Estimates, from a fitted model

Columns: ML-estimated band gap energy [electron-volts]; ML-estimated Debye temperature [kelvin]
Ce0.87Gd0.13O2: 3.14, 440
Cu2Sn0.26Si0.74S3: 1.89, 330
Bi3BTe0.8Se0.2O9: 2.81, 276
Mg3Sc0.04Sb1.99Te0.01: 0.86, 224
HfSSe: 1.51, 209
Ag2Al2SnSe6: 1.80, 195
BiSbTe1.36Se1.64: 0.22, 175
TiTe2Br12: 2.17, 115
BaPrCu0.9Ag0.1Se3: 1.90, 216
CsFe2BiO5: 1.90, 290
YbH2NO5: 3.93, 344
Cs2SiSe3.75S0.25: 2.26, 130
Sn0.6Si0.4Hg2Se4: 1.23, 157
BrHg3PS4: 2.58, 158
Cu2ZnSn0.65Ge0.35S4: 1.66, 320
Rb2Ga2GeSe6: 2.27, 173
Ga0.03In1.97S3: 2.18, 246
Yb1.8Y0.2Ir2S7: 0.88, 261
Bi0.5Sb1.5Se3: 0.93, 176
Ge0.2Te0.8S: 1.40, 180
Cs3Sb0.46Bi1.54Br9: 2.48, 123
NaAg3Er2Te5 (Cmcm): 1.19, 172
HgNb0.03Ta0.97N2: 1.41, 245
NaYb0.99Cr0.01Se2: 1.80, 215
YPd0.96Ni0.04Bi: 0.08, 237
Gd3MoO6I3: 2.24, 225
Sb2S2.92O0.08: 1.70, 212
Al1.12ZnGa0.88O4: 5.63, 653
RbGeIBr2: 2.23, 133
Ba2Ni0.94Mg0.06WO6: 3.23, 408
DyAg3Se4: 0.75, 174
Hg3SeS2: 0.67, 155